These calculated values have been blurred a little, so none is exact.

The predicted VBO (MoS2 relative to HfS3) for a HfS3/MoS2 van der Waals heterostructure (remark: this method failed a lab check: barrier for holes), using approximate r2SCAN+rVV10 with HSE06 band edges, is 0.02 eV.
Our approximate r2SCAN+rVV10 with HSE06 band edges estimate of the hole barrier height for a Fm-3m Cu(111) contact on Pnma SnS(100) (remark: this method failed a lab check: a barrier's change between two metals on one substrate) is about 0.3 eV.
In the approximate DFT (r2SCAN) description of Sn on Ga's site next to interstitial O in β-Ga2O3 (C2/m), the E_bind (positive if bound) for (Sn_Ga–O_i)•• from Sn_Ga• + O_i• is -0.6 eV.
The short answer is that the approximate DFT (r2SCAN) energy barrier for three-dimensional migration for diffusion of interstitial copper in strontium titanium trioxide (SrTiO3) (I4/mcm, tetragonal, +1 charge state) is 1.35 eV.
Property: E_bind (positive if bound) for neutral pair from neutral constituents; system: a nearest-neighbor As_Si–Ga_Si pair in α-quartz silicon(IV) oxide (P3_221); approximate hybrid DFT (HSE06) value: 4.43 eV.
Note on a crystalline Hf3YC4/a-Al2O3 stack, with 7 interfacial O atoms per nm² (remark: a learned potential made the glass): work per unit area to separate the interface without relaxation with approximate DFT (r2SCAN) is about 2.20 J/m2.
The CBO (BN relative to BaZrO3) that approximate r2SCAN+rVV10 with HSE06 band edges assigns to the P6_3/mmc BN(0001)/Pm-3m BaZrO3(100) interface is about 0.81 eV.
The approximate hybrid DFT (HSE06) number for the migration energy in the (0 0 1) plane of diffusion of interstitial chromium in yttrium oxide fluoride (YOF) (R-3m, rhombohedral, +3 charge state, unpaired electrons: 3) (remark: r2SCAN's barrier changed by +0.56 eV from the smaller supercell to the larger, so it may not be converged in the cell's size; In r2SCAN the search met a form with two or more host atoms on other elements' sites, 2.6 eV under the path's top) is about 3.30 eV.
At the approximate hybrid DFT (HSE06) level, the migration energy in the (0 0 1) plane for diffusion of interstitial tantalum in gallium mononitride (GaN) (P6_3mc, wurtzite, +3 charge state) (remark: In r2SCAN a form with the displaced host atom further from the guest, or the host further rearranged, lies up to 0.2 eV below the lowest compact form) is about 1.18 eV.
